Output of a DFT surrogate for known or invented materials (not first-principles results).

According to ML-r2SCAN with HSE06 band edges, Cr on Cu's site in CaCuSF (P4/nmm) (in the growth that favours it most) (remark: further charges may be stable) has a defect formation energy ΔH_D,q (q = -1, E_F = E_V) of 4.68 eV.
According to ML-r2SCAN meta-GGA, LaMgAg₂Ti₄ (No. 166) has an interband ε_2 at 2 eV of 21.6.
According to ML-r2SCAN meta-GGA, Ca3ScRh4 (P4/mmm) has a reflectance trough wavelength of 421 nm.
According to ML-r2SCAN+rVV10, NaSr₂Cd₂Sb₃ (No. 62) has a ΔE(VB1–VB2) of 0.006 eV.